Surrogate-model predictions

formula & theory & remark & work of separation [J/m^2] \\
\hline
I-42d MgGeAs2(110) on Cmcm KCuO2(010) & ML-estimated r2SCAN+rVV10 & - & 0.24 \\
SrZnF$_{4}$ (001)/Rh$_{2}$O$_{3}$ (100) & ML-estimated r2SCAN+rVV10 & - & 1.7 \\
SrAg$_{5}$ (10$\bar{1}$0)/ThOSe (001) & ML-estimated r2SCAN+rVV10 & this method failed a lab check: work of separation & 0.99 \\
CoSi (100)/LuMg (111) & ML-estimated r2SCAN+rVV10 & - & 3.05 \\
Sr$_{2}$NBr (10$\bar{1}$4)/Cu$_{2}$CdGeTe$_{4}$ (110) & ML-estimated r2SCAN+rVV10 & - & 0.9 \\
BiGaO$_{3}$ (100)/rhombohedral Ga$_{2}$O$_{3}$ (10$\bar{1}$1) & ML-estimated r2SCAN+rVV10 & - & 1.93 \\
R3m GeTe(11-20) on I-42d AgGaSe2(101) & ML-estimated r2SCAN+rVV10 & - & 0.44 \\
HfMo$_{2}$ (100)/YAg (110) & ML-estimated r2SCAN+rVV10 & - & 3.28 \\
Fm-3m PbTe(100) on Pnma GeSe(100) & ML-estimated r2SCAN+rVV10 & - & 0.4 \\
Fd-3m TiW(100) [bcc (100)] on Fd-3m NdMg2(111) & ML-estimated r2SCAN+rVV10 & - & 2.59 \\
Co$_{2}$MnSn (111)/BaZrO$_{3}$ (110) & ML-estimated r2SCAN+rVV10 & this method failed a lab check: work of separation & 1.83 \\
WB (001)/SrNb$_{4}$O$_{6}$ (001) & ML-estimated r2SCAN+rVV10 & - & 1.53 \\
Fm-3m ZrC(100) on Pm-3m PrMg(110) & ML-estimated r2SCAN+rVV10 & - & 2.14 \\
Mo$_{3}$B$_{2}$ (100)/TaNi$_{2}$ (001) & ML-estimated r2SCAN+rVV10 & - & 5.38 \\
LuIr$_{2}$ (110)/TiIr$_{3}$ (110) & ML-estimated r2SCAN+rVV10 & - & 5.64 \\
TiRu (110)/Mg$_{2}$Sn (110) & ML-estimated r2SCAN+rVV10 & this method failed a lab check: work of separation & 2.42 \\